## Nd<sub>3</sub>LaAl<sub>2</sub>W<sub>2</sub>O<sub>12</sub> (P-4m2), neutral O vacancy, O-rich
ML-DFT (r2SCAN) results
defect formation energy: 5.9 eV

## NiTe<sub>10</sub>Pd<sub>6</sub> (P-62c)
ML-hybrid DFT (HSE06) results
predicted band gap: 0.0 eV

## ZrTe3 (P-421m), (110) surface
ML-r2SCAN+rVV10 results
γ<sub>surf</sub>: 0.3 J m-2

## Rb8Tl11 (R-3c)
ML-DFT (r2SCAN) results
enthalpy of formation: -0.2 eV per atom

## VWCrRh9 (R3m), (11-20) surface
ML-DFT (r2SCAN) results
WF: 4.5 eV

## K<sub>6</sub>PdSi<sub>2</sub>(01-15) (R-3m)
ML-DFT (r2SCAN) results
WF: 2.0 eV

## a-HfO<sub>2</sub> with a Cd<sub>3</sub>Pt overlayer
ML-DFT (r2SCAN) results
remark: a learned potential made the glass
work of separation W<sub>sep</sub> without relaxation: 0.8 J m-2

## CuSi<sub>2</sub> (P2<sub>1</sub>/c), neutral Cu vacancy, Cu-rich
ML-DFT (r2SCAN) results
defect formation energy: 1.1 eV

## KBaAs (P-6m2)
ML-hybrid DFT (HSE06) results
predicted band gap: 0.9 eV

## SrCaZnSbP (Ibam), Zn vacancy
ML-hybrid DFT (HSE06) results
remark: further charges may be stable
transition level ε(0/−1) measured from the VBM: 0.0 eV

## monoclinic TaAs<sub>2</sub>(20-1)/β-Zr<sub>2</sub>N<sub>2</sub>S(0001) contact
ML-r2SCAN+rVV10 with HSE06 band edges results
remark: this method failed a lab check
Schottky barrier height for electrons: 0.0 eV

## a-Mo<sub>0.44</sub>W<sub>0.16</sub>Ti<sub>0.09</sub>B<sub>0.31</sub>
ML-DFT (r2SCAN) results
remark: a learned potential made the glass
volumetric mass density: 10.2 g/cm3

## melt-quenched amorphous Nb<sub>0.89</sub>Ca<sub>0.11</sub>O<sub>2.335</sub>
ML-r2SCAN+rVV10 results
remark: a learned potential made the glass
volumetric mass density: 4.2 g/cm3

## tetragonal SrAu<sub>2</sub>O<sub>4</sub>(100) on a cubic AlAs(100) substrate
ML-r2SCAN+rVV10 results
remark: this method failed a lab check
ideal work of separation: 3.5 J m-2

## Ti2TaO6 (P-421m)
ML-r2SCAN+U results
predicted band gap: 0.5 eV

## CuGa<sub>3</sub>As<sub>2</sub>Se<sub>2</sub> (P-4m2), As-on-Se antisite defect, in the growth limit that most favours this defect
ML-r2SCAN+rVV10 with HSE06 band edges results
remark: further charges may be stable
formation energy for E<sub>F</sub> in the middle of the band gap: 0.5 eV

## LiBO<sub>2</sub> (C2/m), neutral O vacancy, O-rich
ML-DFT (r2SCAN) results
defect formation energy: 6.2 eV

## MoAgAsS (R3m)
ML-r2SCAN+rVV10 results
shear modulus: 39 GPa

## YRh/AlGaN<sub>2</sub>(000-1) metal-semiconductor junction
ML-DFT (r2SCAN) results
specific interface energy γ<sub>i</sub>: 1.0 J m-2

## CoHgO2F6 (Cmme)
ML-DFT (r2SCAN) results
predicted band gap: 0.4 eV

## Ti<sub>2</sub>IrNiS<sub>2</sub>Ga<sub>2</sub> (P-4m2)
ML-DFT (r2SCAN) results
bulk modulus: 136 GPa

## bilayer Te
ML-r2SCAN+rVV10 results
remark: this method failed a lab check
W<sub>sep</sub>: 0.35 J m-2

## melt-quenched amorphous Ga<sub>0.11</sub>Ge<sub>0.26</sub>Se<sub>0.63</sub>
ML-r2SCAN+D3 results
remark: a learned potential made the glass
energy of formation: -0.3 eV per atom

## KRaUO<sub>4</sub> (I4mm)
ML-r2SCAN+U results
remark: without LO-TO splitting
highest phonon wavenumber at q = 0 (without LO–TO splitting): 575 cm-1

## ReSi/α-Ga<sub>2</sub>O<sub>3</sub>(0001) metal-semiconductor junction
ML-r2SCAN with HSE06 band edges results
remark: this method failed a lab check
Schottky barrier height for electrons: 0.5 eV

## rhombohedral ZnSnO<sub>3</sub>(11-20) on a tetragonal MgSiAs<sub>2</sub>(001) substrate, lattice match 2
ML-r2SCAN+rVV10 results
remark: this method failed a lab check
ideal work of separation: 2.2 J m-2

## Hf4CuSi4 on O-terminated diamond(001)
ML-r2SCAN with HSE06 band edges results
remark: this method failed a lab check
Schottky barrier height for electrons: 2.8 eV

## ZrScAlZnN4 (R3m)
ML-hybrid DFT (HSE06) results
electronic part of the relative permittivity (ε<sub>el</sub>): 6.6

## RbTaWO6 (R-3)
ML-DFT (r2SCAN) results
shear modulus: 28 GPa

## WFe14NiBe32 (F-43m)
ML-DFT (r2SCAN) results
shear modulus: 148 GPa

## Cu<sub>3</sub>ZnO<sub>4</sub> (P-1), zinc–copper anti-site defect pair, charge: 0
ML-DFT (r2SCAN) results
formation energy of a close antisite pair: 0.5 eV

## CoSi<sub>2</sub>(111)/Bi<sub>2</sub>Te<sub>3</sub> monolayer contact
ML-r2SCAN+rVV10 results
ideal work of separation (unrelaxed): 0.6 J m-2